Estimated by a model fitted to DFT

{"formula": "HfO2", "case": "C atom at an interstitial site, q = 0, polar orthorhombic", "xc": "ML-predicted HSE06", "energy barrier for diffusion (excluding formation) [eV]": 1.51}
{"formula": "wurtzite GaN", "case": "Fe on Ga's site next to Si on N's site", "xc": "ML-HSE06", "binding energy of the complex formed via Fe_Ga(0) + Si_N(0) → Fe_Ga–Si_N(0) [eV]": 0.96}
{"formula": "diamond", "case": "one Si atom in place of a host C atom adjacent to one Te atom in place of a host C atom", "xc": "surrogate HSE06", "binding energy of the +2 complex [eV]": -1.25}
{"formula": "rhombohedral LaAlO3", "sg": "R-3c", "case": "Be substituting for La immediately neighbouring the O-on-La substitution", "xc": "surrogate HSE06", "pair binding energy (Be_La(0) + O_La(+2) → Be_La–O_La(+2)) [eV]": 1.31}